According to ML-r2SCAN meta-GGA, olivine Mg2GeO4 has a vib. free energy (600 K) of -18 meV per atom.
According to ML-r²SCAN+U, InMnO(PO4) (P-1) has a vib. free energy (600 K) of -27 meV per atom.
At the ML-r2SCAN meta-GGA level, Ge3PtN (P-4m2) shows a vib. free energy (600 K) of -134 meV per atom.
According to ML-r2SCAN meta-GGA, ScMoO4Cl (C2/m) has a vib. free energy (600 K) of -68 meV per atom.
At the ML-r²SCAN+U level, BaCo4VO7 (P1) shows a vib. free energy (600 K) of -74 meV per atom.
According to ML-r2SCAN meta-GGA, ordered Sr0.4Ca0.6F2 (C2/m) has a vib. free energy (600 K) of -98 meV per atom.
According to ML-r2SCAN meta-GGA, SrZnPtO6 (C2/m) has a vib. free energy (600 K) of -69 meV per atom.
According to ML-r²SCAN+U, FeMnF6 (R-3) has a vib. free energy (600 K) of -75 meV per atom.
At the ML-r2SCAN meta-GGA level, Li2HgSnTe2S2 (Fmm2) shows a vib. free energy (600 K) of -180 meV per atom.
At the ML-r²SCAN+rVV10 level, HfTe3 (P21/m) shows a vib. free energy (600 K) of -224 meV per atom.
At the ML-r2SCAN meta-GGA level, Y2V3Cu5Ge3P11 (Cm) shows a vib. free energy (600 K) of -111 meV per atom.
According to ML-r2SCAN meta-GGA, SiAsSe (P2/m) has a vib. free energy (600 K) of -138 meV per atom.
According to ML-r2SCAN meta-GGA, ScMo3C (Pm-3m) has a vib. free energy (600 K) of -99 meV per atom.
According to ML-r2SCAN meta-GGA, VOsSb3 (P-4c2) has a vib. free energy (600 K) of -172 meV per atom.
At the ML-r2SCAN meta-GGA level, Mn(AsO4)F (C2/c) shows a vib. free energy (600 K) of -22 meV per atom.
At the ML-r2SCAN meta-GGA level, NaMgAs (P4/nmm) shows a vib. free energy (600 K) of -157 meV per atom.
At the ML-r2SCAN meta-GGA level, TaSbP2O10 (Cc) shows a vib. free energy (600 K) of -5 meV per atom.
At the ML-r2SCAN meta-GGA level, Ho3ScSb4PbAu4 (P21) shows a vib. free energy (600 K) of -237 meV per atom.
According to ML-r²SCAN+U, CaMoO4 (Ia-3d) has a vib. free energy (600 K) of -57 meV per atom.
At the ML-r2SCAN meta-GGA level, Na4TiAl3Si5BrO18 (P-43n) shows a vib. free energy (600 K) of -20 meV per atom.
According to ML-r2SCAN meta-GGA, Cu3NbO4 (C2/c) has a vib. free energy (600 K) of -95 meV per atom.
At the ML-r²SCAN+U level, AsMnWO6 (Cc) shows a vib. free energy (600 K) of -33 meV per atom.
At the ML-r2SCAN meta-GGA level, RbCOF3 (P21/c) shows a vib. free energy (600 K) of -86 meV per atom.
According to ML-r2SCAN meta-GGA, K2Cd3F8 (R-3m) has a vib. free energy (600 K) of -136 meV per atom.